# ML estimates

Calculations on Ca8U3MnGe2As6Ru4 [No. 139] with ML-r²SCAN yield an interband ε2 at 3 eV of 11.1. With ML-r²SCAN, we obtain for Ba6Y2BiSbO12 [No. 167] a C44 of 40.9 GPa. Calculations on TlY(CO3)2 [No. 15] with ML-r²SCAN yield an estimated spin-orbit-corrected direct band-gap energy of 4.74 eV. With ML-r²SCAN, we obtain for AgLu2BiO6 [No. 14] a modulus of elasticity of 125 GPa.